Estimated by a model fitted to DFT

We ran ML-predicted HSE06 on I on the O sublattice paired with substitutional Si on the Hf site at nearest-neighbour distance in monoclinic HfO2 (P21/c) and found that its reaction energy gain for I_O(+4) + Si_Hf(+1) → I_O–Si_Hf(+5) is 2.51 eV.